Within ML-r²SCAN, YScAs2O7 [P-1, #2] is found to have a shear modulus of 44.9 GPa.